Rough figures, taken from calculations and perturbed at random

approximate HSE06 predicts that the Si_Hf-Cu_i pair in m-HfO2 has a location of ε(+1/0) above the valence band edge of 4.53 eV.

approximate HSE06 gives the Ge_Si-O_i pair in α-quartz SiO2 in P3221 a transition level above valence band (+2/+1) of 0.37 eV.

approximate HSE06 predicts that one La atom in place of a host Zr atom in the first coordination shell of an extra H atom between lattice sites in m-ZrO2 has a ε(+1/0) − E_V of 0.47 eV.

approximate HSE06 predicts that a nearest-neighbor pair of a missing arsenic atom and sulfur substituting for arsenic in CuAu-type InGaAs2 (an ordered alloy) has a ε(+2/0) − E_V of 0.71 eV.

approximate HSE06 predicts that the B_Ga-C_Ga pair in wurtzite GaN has a transition level above valence band (+2/+1) of 0.28 eV.

approximate HSE06 gives P at a Te site in zinc-blende CdTe (remark: the host may rearrange around P_Te(+1)) a position of the +1/-1 level above the VBM of 0.6 eV.

approximate HSE06 predicts that C substituting for N paired with O replacing a N atom in cubic BN has a +1/0 level, VBM-referenced of 0.13 eV.

approximate HSE06 gives the O interstitial immediately neighbouring Be substituting for Si in 4H-SiC (remark: Be_Si–O_i can rearrange into a lower defect) a -1/-2 thermodynamic level (from VBM) of 1.69 eV.

approximate HSE06 predicts that carbon on the oxygen site paired with gallium at an aluminum site in alpha-Al2O3 in R-3c has a +3/+2 charge-state transition energy above the VBM of 2.59 eV.

approximate HSE06 gives the Ca-on-Al substitution next to the Sc_Al substitutional defect in wurtzite AlN a thermodynamic charge transition level (0/-1) from the valence band of 1.27 eV.

approximate HSE06 predicts that an extra, interstitial H atom beside a Cl atom occupying a Se site in 2H-WSe2 has a transition level above valence band (+2/+1) of 0.64 eV.

approximate HSE06 predicts that a vacancy of Ge next to interstitial H in zinc-blende SiGe in F-43m (an ordered alloy) (remark: v_Ge–H_i(-1) can rearrange into a lower defect; v_Ge–H_i(-2) can rearrange into a lower defect) has a -1/-2 level relative to the VBM of 0.94 eV.

approximate HSE06 predicts that the Ga vacancy beside Sn on the Ga site in zinc-blende GaAs (remark: Sn_Ga–v_Ga can rearrange into a lower defect) has a ε(0/-1) above the valence band maximum of 0.36 eV.

approximate HSE06 gives the nearest-neighbour configuration of B on the Ge sublattice and the H_i defect in α-Ge (remark: at or just beyond a band edge in HSE06) a transition level above valence band (0/-2) of 0.53 eV.

approximate HSE06 gives one Zn atom in place of a host Si atom in the first coordination shell of the Na interstitial in Si-I a transition level for 0/-1 relative to the VBM of 0.78 eV.

approximate HSE06 predicts that a single O interstitial directly beside a single Zr atom replacing Ga in beta-Ga2O3 in C2/m has a thermodynamic charge transition level (+1/-1) from the valence band of 2.55 eV.